Calculated results with some random noise added

formula  symmetry  system  method  remark  result
monoclinic HfO2  -  complex of In at a Hf site and an O vacancy  approximate HSE06  -  location of ε(-2/-3) above the valence band edge 6.03 eV
monoclinic ZrO2  P21/c  germanium on the zirconium site beside aluminum on the zirconium site  approximate HSE06  the host may rearrange around Al_Zr–Ge_Zr(+1)  +1/0 thermodynamic level (from VBM) 0.8 eV
wurtzite AlN  P63mc  S at a N site paired with S in place of one N atom  approximate HSE06  -  thermodynamic +1/0 level above the valence band 5.29 eV
4H-SiC  -  complex of a Ge_Si substitution and a P atom occupying a C site  approximate HSE06  -  binding energy (attraction positive) for Ge_Si(0) + P_C(+1) → Ge_Si–P_C(+1) -0.14 eV
wurtzite GaN  -  Be_Ga-V_Ga pair  approximate HSE06  Be_Ga–v_Ga(+2) can rearrange into a lower defect; the host may rearrange around Be_Ga–v_Ga(+2); Be_Ga–v_Ga(+1) can rearrange into a lower defect; the host may rearrange around Be_Ga–v_Ga(+1); Be_Ga–v_Ga can rearrange into a lower defect  depth of the +2/+1 level below the CBM 2.51 eV
theta-Al2O3  -  V_O-V_O pair  approximate HSE06  -  0/-1 thermodynamic level (from VBM) 5.83 eV
α-quartz SiO2  -  nearest-neighbor pair of a Si vacancy and an O vacancy  approximate HSE06  -  pair binding energy (v_O(0) + v_Si(-1) → v_O–v_Si(-1)) 5.65 eV